Estimates, from a fitted model

For each compound: ML-estimated formation enthalpy per atom [eV per atom]; ML-estimated Debye temperature [K]
Dy2Mg3Cd3Se9 = -1.35 207
Cd₀.₂₃Sr₀.₇₇O = -2.65 393
AsC₂F₇O₂ = -1.86 191
Zn4As6O19 = -1.58 479
As4Sc2Zn3 = -0.77 311
BaCl2I2O7 (space group C2/c) = -0.93 192
CaIr = -0.29 231
EuNi₁₃ = -0.09 396
Ni₀.₈₂Mn₀.₁₈O = -1.41 571
Cl₆K₂Ru = -1.48 175
Ce₀.₇Eu₀.₃O₁.₉₂₅ = -3.71 417
GaOs = -0.13 338
Ba5PN5 = -0.92 213
MoSb₂ = -0.09 301
Zr0.5Cd0.5O2 = -2.32 432
H₄Si = 0.03 221
Cd6WC4Cl4O11 = -1.37 230
Ag₂₁HgS₁₉V₃ = -0.27 164
C₅Cr₄Mn₂ = -0.11 713
Cl₆K₂LaNa = -2.43 208
Ca4Ga6SeO16 = -2.46 368
Fe₃O₁₄SiW₃ = -2.15 411
As₄Se₁₃Te₁₂ (space group I4̄3m, no. 217) = -0.04 155
Fe₄In₁₃ = -0.02 276